Machine-learning estimates, not calculations

With ML-r2SCAN+rVV10, we obtain for Mo(110) on B-ended ScB2(11−21) (aluminium diboride structure) (remark: this method has passed no lab check, and failed one on pairs that react) an ideal work of separation (W_sep) of 4.9 J/m².
With ML-r2SCAN+rVV10, we obtain for Fd-3m HfW2(100) on Pm-3n V3Si(100) a separation work of 5.6 J/m².
With ML-r2SCAN+rVV10, we obtain for the CoB(110) [Pnma]/Au(111) [Fm-3m] interface a separation work of 2.6 J/m².
Calculations on the Ti₂GaC(0001) [P6₃/mmc]/Nb₂AlC(0001) [P6₃/mmc] interface with ML-r2SCAN+rVV10 yield a separation work of 5.3 J/m².
With ML-r2SCAN+rVV10, we obtain for the ZrOS(110) [P2₁3]/InSb(110) [F-43m] interface a separation work of 0.5 J/m².
With ML-r2SCAN+rVV10, we obtain for P63/mmc Ho(0001) on Pm-3m TbZn(100) a separation work of 2.6 J/m².
With ML-r2SCAN+rVV10, we obtain for rock salt-type ScN(001) with an Ag(001) overlayer (remark: this method failed its lab check) an ideal work of separation (W_sep) of 1 J/m².